Surrogate-model predictions

estimated r²SCAN+rVV10 gives P4/mmm MnAl(201) on Fm-3m Pt(100) a work of separation of 5.1 J/m².

estimated r²SCAN+rVV10 gives the WTe2 (001)/Ru (10-10) interface a work of separation of 1.7 J/m².